Machine-learning estimates, not calculations

crystal; symmetry; system; functional; result
Y2O3 (yttrium sesquioxide); Ia-3; Te(i) migration, bixbyite, charge state 0; estimated DFT-r2SCAN; migration barrier 0.94 eV
InGaZnO4 (indium gallium zinc oxide); P2/m; As–vacancy defect pair (As(In)–Va(Zn)), long-range-ordered alloy; estimated DFT-HSE06; binding energy (positive if they attract) (Fermi level at the conduction band's bottom) 0.62 eV